# Approximate values from a learned model for materials that may not exist (not simulated directly)

We ran ML-r2SCAN+rVV10 on fcc Co (111) deposited on PtF4 (100) (remark: this method failed a lab check) and found that its ideal work of separation is 2.65 J/m^2.

When FeAl3Si2 (001) deposited on RbCaF3 (100) is calculated with ML-r2SCAN+rVV10 (remark: this method failed a lab check), the ideal work of separation is 1.01 J/m^2.

We ran ML-r2SCAN+rVV10 on amorphous Ni50Ge10Sb18Te22 (remark: a learned potential made the glass) and found that its mass density ρ_m is 7.15 g/cm3.

When Y3In2Pd2 in #65 is calculated with ML-DFT-r2SCAN, the plasma frequency ω_p is 3.75 eV.

We ran ML-r2SCAN+rVV10 on Sr2PtGe in #11 and found that its bulk modulus B_0 is 47.0 GPa.

When a HfSi contact on AlGaN2 (10-10) is calculated with ML-DFT-r2SCAN, the interfacial energy γ is 1.02 J/m^2.

We ran ML-DFT-r2SCAN on V4SSi3 in #140 and found that its plasma frequency ω_p is 2.17 eV.

When the In0.5625Al0.1875Ga0.25As/Ge heterojunction, coherently strained to (110)-oriented Ge is calculated with ML-HSE06 with spin–orbit coupling (remark: this method failed a lab check), the CBM of Ge relative to In0.5625Al0.1875Ga0.25As is 0.15 eV.

When CeSc3Ta2Ge6Ru7 in #194 is calculated with ML-DFT-r2SCAN, the bulk modulus B_0 is 177 GPa.

We ran ML-DFT-r2SCAN on a neutral V_I center in RbCa2As2Ru2I6O6 in #111 (iodine-rich environment) and found that its formation energy E_f is 1.44 eV.

We ran ML-DFT-r2SCAN on Sn8O7 in #11 and found that its E_form is -1.28 eV per atom.

We ran ML-r2SCAN+rVV10 on Im-3m Na(110) on P-3m1 TiSe2(0001) (remark: this method failed a lab check) and found that its ideal work of separation is 1.25 J/m^2.

We ran ML-r2SCAN+rVV10 on ZnWB4C16N16 in #164 and found that its G is 8.5 GPa.

We ran ML-DFT-r2SCAN on MnPtAu2 in #139 and found that its estimated band gap is 0.00 eV.

When amorphous Hf64Al36 oxynitride with 8% N is calculated with ML-r2SCAN+rVV10 (remark: a learned potential made the glass), the mass density ρ_m is 7.78 g/cm3.

We ran ML-DFT-r2SCAN on MgGa2SnN4 in #82 (temperature: 300) and found that its isotopically pure average lattice thermal conductivity at 300 K (r2SCAN, BTE) is 73 W/m-K.